Machine-learning estimates, not calculations

{"formula": "P63/mmc AlTi4N3(0001) grown on Pm-3m SrTiO3(100)", "xc": "surrogate r²SCAN+rVV10", "remark": "this method failed a lab check: work of separation", "ideal work of separation (W_sep) [J/m2]": 3.09}
{"formula": "Fm-3m HfN(100) grown on P63/mmc Ti2GaC(0001)", "xc": "surrogate r²SCAN+rVV10", "ideal work of separation (W_sep) [J/m2]": 2.7}
{"formula": "Cmcm NbB(010) grown on P63/mmc Tc(10-11)", "xc": "surrogate r²SCAN+rVV10", "ideal work of separation (W_sep) [J/m2]": 5.2}
{"formula": "Fm-3m Th(111) on R-3m BaGeF6(11-20)", "xc": "surrogate r²SCAN+rVV10", "remark": "this method failed a lab check: work of separation", "ideal work of separation (W_sep) [J/m2]": 1.09}
{"formula": "Fm-3m SrSe(100) grown on Pnnm RuAs2(101)", "xc": "surrogate r²SCAN+rVV10", "ideal work of separation (W_sep) [J/m2]": 0.78}
{"formula": "Pm-3m Ni3Si(110) grown on P3221 SiO2(10-10)", "xc": "surrogate r²SCAN+rVV10", "remark": "this method failed a lab check: work of separation", "ideal work of separation (W_sep) [J/m2]": 2.64}
{"formula": "Fm-3m LaMg3(110) grown on Fd-3m La2Zr2O7(110)", "xc": "surrogate r²SCAN+rVV10", "remark": "this method failed a lab check: work of separation", "ideal work of separation (W_sep) [J/m2]": 0.88}
{"formula": "P6/mmm ZrB2(0001) grown on I-42d CuGaSe2(101)", "xc": "surrogate r²SCAN+rVV10", "remark": "this method failed a lab check: work of separation", "ideal work of separation (W_sep) [J/m2]": 2.86}
{"formula": "anti-rutile-structured Ti2N(101) covered by Sn(100)", "xc": "surrogate r²SCAN+rVV10", "remark": "this method has passed no lab check, and failed one on pairs that react", "separation work [J/m2]": 2.51}
{"formula": "Immm Nb3B4(001) grown on P-43m Cu3TaS4(110)", "xc": "surrogate r²SCAN+rVV10", "remark": "this method failed a lab check: work of separation", "ideal work of separation (W_sep) [J/m2]": 1.82}
{"formula": "I23 Bi12GeO20(100) grown on P213 FeSi(100)", "xc": "surrogate r²SCAN+rVV10", "ideal work of separation (W_sep) [J/m2]": 1.71}
{"formula": "Pnma Pd3B(010) grown on I-42d CuBSe2(110)", "xc": "surrogate r²SCAN+rVV10", "remark": "this method failed a lab check: work of separation", "ideal work of separation (W_sep) [J/m2]": 1.43}
{"formula": "P6/mmm YCu5(10-10) grown on Fm-3m Pt(100)", "xc": "surrogate r²SCAN+rVV10", "ideal work of separation (W_sep) [J/m2]": 4.92}
{"formula": "Pca21 ZrO2(100) grown on Pnma Cd2GeAs4(001)", "xc": "surrogate r²SCAN+rVV10", "ideal work of separation (W_sep) [J/m2]": 0.63}
{"formula": "P63/mmc MoSe2(0001) grown on Fm-3m KH(100)", "xc": "surrogate r²SCAN+rVV10", "ideal work of separation (W_sep) [J/m2]": 0.32}
{"formula": "P-62m Pt2Ge(11-21) grown on I4/mcm Ta5Si3(101)", "xc": "surrogate r²SCAN+rVV10", "ideal work of separation (W_sep) [J/m2]": 4.3}
{"formula": "Fm-3m SrTe(100) on P-3m1 TiS2(0001)", "xc": "surrogate r²SCAN+rVV10", "ideal work of separation (W_sep) [J/m2]": 0.44}
{"formula": "P63/mcm Hf5Ge3(10-10) on Fd-3m CoAl2O4(110)", "xc": "surrogate r²SCAN+rVV10", "remark": "this method failed a lab check: work of separation", "ideal work of separation (W_sep) [J/m2]": 2.89}
{"formula": "Fd-3m LaMg2(111) grown on P6/mmm TiB2(0001)", "xc": "surrogate r²SCAN+rVV10", "ideal work of separation (W_sep) [J/m2]": 4.35}
{"formula": "Pnna GeAsSe(001) grown on I4/mmm Ba2ZrS4(001)", "xc": "surrogate r²SCAN+rVV10", "ideal work of separation (W_sep) [J/m2]": 0.32}
{"formula": "Pnma TiSi(210) grown on Pnma NdBO3(101)", "xc": "surrogate r²SCAN+rVV10", "remark": "this method failed a lab check: work of separation", "ideal work of separation (W_sep) [J/m2]": 1.1}
{"formula": "Fm-3m Au(110) grown on Fm-3m Co2FeAl(100)", "xc": "surrogate r²SCAN+rVV10", "ideal work of separation (W_sep) [J/m2]": 3.43}
{"formula": "P63/mmc Mo2GaC(0001) on P42/mnm IrO2(110)", "xc": "surrogate r²SCAN+rVV10", "ideal work of separation (W_sep) [J/m2]": 4.33}
{"formula": "I41/a BaWO4(001) grown on R-3 La4Ti3O12(10-14)", "xc": "surrogate r²SCAN+rVV10", "ideal work of separation (W_sep) [J/m2]": 0.95}